At the ML model of a learned potential level, amorphous Sb63Te30Si7 shows a density of 5.86 g/cm³.
At the ML model of a learned potential level, amorphous Ge35Se25S23Sb10Si7 shows a density of 4.04 g/cm³.
At the ML model of a learned potential level, amorphous Al24Ge4Te37Se35 shows a density of 4.56 g/cm³.
According to an ML model of a learned potential, amorphous Se54Ge29Al13Ga4 has a density of 4.39 g/cm³.